According to ML-HSE06, CdMn31O32(O2)16 (Cm) has an estimated E_g^SOC of 2.60 eV. At the ML-HSE06 level, O6 Ra1 Sr1 Ta1 Y1 (Fm-3m) shows an estimated E_g^SOC of 4.86 eV. According to ML-r2SCAN, Ti3In9Re4N16 (Cm) has an estimated E_g^SOC of 0.00 eV. At the ML-r2SCAN level, Au1 Ir2 La8 Ru1 (R-3) shows an estimated E_g^SOC of 0.00 eV.